Estimates, from a fitted model

Subject: W<sub>9</sub>Ti<sub>3</sub>Pr<sub>2</sub>O<sub>36</sub> [R-3c] ML-estimated c lattice parameter
Hi, the value is 13.6 angstroms.
The ML-estimated out-of-plane lattice constant of YNb6Ge6 (P6/mmm) equals 0.76 nm.